Machine-learning estimates, not calculations

2H-tungsten diselenide, O_Se–Sr_W pair; surrogate HSE; binding energy ((O_Se–Sr_W)^2- formed from O_Se^0 + Sr_W^2-, positive means attraction): 1.04 eV
4H-SiC (P63mc), O on C's site next to Se on Si's site; surrogate HSE; binding energy (Fermi energy at the conduction band edge, positive means attraction): 2.44 eV
hexagonal La2O3 (P-3m1), C on O's site next to C on O's site; ML-HSE; binding energy ((C_O–C_O)^0 formed from C_O^0 + C_O^0, positive means attraction): 3.75 eV
monoclinic hafnium oxide (P2_1/c), Ba_Hf–Ni_i pair; surrogate HSE; binding energy (neutral defects, positive means attraction): 3.92 eV
B4 zinc oxide, V_Zn–Li_i pair; ML-estimated HSE; binding energy (Fermi energy at the valence band edge, positive means attraction): 0.83 eV
wurtzite aluminum nitride (P6_3mc), Mn_Al–N_i pair; estimated HSE; binding energy ((Mn_Al–N_i)^2+ formed from Mn_Al^+ + N_i^+, positive means attraction): 0.35 eV
fluorite ceria, complex of Ce-site Ca and Ce-site Cu; ML-HSE; binding energy ((Ca_Ce–Cu_Ce)^2- formed from Ca_Ce^- + Cu_Ce^-, positive means attraction): 0.9 eV
HfZrO4 (Pc), interstitial H next to interstitial Na, an ordered alloy; ML-estimated HSE; binding energy ((H_i–Na_i)^0 formed from H_i^- + Na_i^+, positive means attraction): 0.41 eV
bixbyite In2O3 (Ia-3), K on In's site next to W on In's site; surrogate HSE; binding energy ((K_In–W_In)^2+ formed from K_In^- + W_In^3+, positive means attraction): 1.66 eV
hexagonal boron nitride, Cd_B–Mo_B pair; ML-predicted HSE; binding energy (neutral defects, positive means attraction): 3.03 eV
anatase (titanium dioxide), C_Ti–Cu_i pair; ML-estimated HSE; binding energy ((C_Ti–Cu_i)^- formed from C_Ti^0 + Cu_i^+ + 2 e⁻, positive means attraction): 1.12 eV
wurtzite GaN (P63mc), Cd on Ga's site next to Hf on Ga's site; ML-predicted HSE; binding energy ((Cd_Ga–Hf_Ga)^0 formed from Cd_Ga^- + Hf_Ga^+, positive means attraction): 0.56 eV
cubic Sc2O3 (Ia-3), P on O's site next to Si on O's site; ML-estimated HSE; binding energy ((P_O–Si_O)^7+ formed from P_O^3+ + Si_O^4+, positive means attraction): 0.24 eV
cubic indium phosphide (F-43m), Al_In–Sb_In pair; ML-estimated HSE; binding energy ((Al_In–Sb_In)^+ formed from Al_In^0 + Sb_In^+, positive means attraction): 0.02 eV
theta-alumina, Sr_Al–Zr_Al pair; ML-predicted HSE; binding energy ((Sr_Al–Zr_Al)^- formed from Sr_Al^- + Zr_Al^0, positive means attraction): 0.24 eV
HfSiO4 (I41/amd), La on Hf's site next to Mn on Hf's site; ML-estimated HSE; binding energy ((La_Hf–Mn_Hf)^+ formed from La_Hf^0 + Mn_Hf^+, positive means attraction): 0.55 eV
2H-molybdenum disulfide, Sn_Mo–Cl_i pair; estimated HSE; binding energy (Fermi energy at the conduction band edge, positive means attraction): 0.5 eV
B3 aluminum arsenide, Cd_Al–Li_Al pair; ML-HSE; binding energy (Fermi energy at mid-gap, positive means attraction): -0.5 eV
low quartz (silica), Ga_Si–Li_Si pair; ML-predicted HSE; binding energy ((Ga_Si–Li_Si)^3- formed from Ga_Si^- + Li_Si^2-, positive means attraction): -1.11 eV
zinc-blende ZnTe, Be_Zn–Se_Te pair; ML-predicted HSE; binding energy (Fermi energy at mid-gap, positive means attraction): 0.03 eV
IGZO (P2/m), Sn_In–Ta_Zn pair, an ordered alloy; estimated HSE; binding energy (neutral defects, positive means attraction): -0.27 eV
monoclinic ZrO2 (P21/c), Li on Zr's site next to Li on Zr's site; surrogate HSE; binding energy (Fermi energy at the conduction band edge, positive means attraction): -1.36 eV
alpha-tin monoxide, H_i–Mn_i pair; estimated HSE; binding energy (neutral defects, positive means attraction): 0.25 eV
rhombohedral lanthanum aluminate (R-3c), Ca_La–Hf_Al pair; ML-estimated HSE; binding energy (Fermi energy at the conduction band edge, positive means attraction): 0.27 eV